Values estimated by a neural network for materials that may not exist (not calculations).

ML-r²SCAN predicts that IrCuIn4 in No. 123 has a permittivity at 633 nm (ε1) of -8.